# Learned estimates of DFT results for possibly hypothetical materials

When orthorhombic AuGa2In6 (space group Immm, #71) is calculated with ML-r2SCAN, the imaginary part of the interband dielectric function at 0.5 eV is 134.